A fitted model's guesses for real and hypothetical materials (not simulated directly).

Calculations on NbC(100)/SnS monolayer with ML-r2SCAN+rVV10 with HSE06 band edges (remark: this method failed a lab check) yield an electron injection barrier of 0.60 eV.

Calculations on Bi(01-12)/GaTe monolayer with ML-r2SCAN+rVV10 with HSE06 band edges (remark: this method failed a lab check) yield an electron injection barrier of 0.59 eV.

Calculations on Zr(0001)/WSSe monolayer (S side down) with ML-r2SCAN+rVV10 with HSE06 band edges (remark: this method failed a lab check) yield an electron injection barrier of 0.70 eV.

With ML-r2SCAN+rVV10 with HSE06 band edges, we obtain for Ti(0001)/ZrS3 monolayer (remark: this method failed a lab check) an electron injection barrier of 0.06 eV.

Calculations on monolayer GaTe on Tl(0001) with ML-r2SCAN+rVV10 with HSE06 band edges (remark: this method failed a lab check) yield an electron injection barrier of 0.34 eV.

Calculations on Sn(100)/WSi2N4 monolayer with ML-r2SCAN+rVV10 with HSE06 band edges (remark: this method failed a lab check) yield an electron injection barrier of 1.08 eV.

Calculations on monolayer Sb2Te3 on Td-MoTe2 with ML-r2SCAN+rVV10 with HSE06 band edges (remark: this method failed a lab check) yield an electron injection barrier of 0.32 eV.

With ML-r2SCAN+rVV10 with HSE06 band edges, we obtain for monolayer Bi2Te3 on Fe(100) (remark: this method failed a lab check) an electron injection barrier of -0.68 eV.

Calculations on CoSi2(110)/PtTe2 monolayer with ML-r2SCAN+rVV10 with HSE06 band edges (remark: this method failed a lab check) yield an electron injection barrier of 0.89 eV.

With ML-r2SCAN+rVV10 with HSE06 band edges, we obtain for CoSi2(111)/Sb2Te3 monolayer (remark: this method failed a lab check) an electron injection barrier of -0.03 eV.

With ML-r2SCAN+rVV10 with HSE06 band edges, we obtain for PdTe2/InSe monolayer (remark: this method failed a lab check) an electron injection barrier of 0.66 eV.

Calculations on Ni(110)/WSe2 monolayer with ML-r2SCAN+rVV10 with HSE06 band edges (remark: this method failed a lab check) yield an electron injection barrier of 0.79 eV.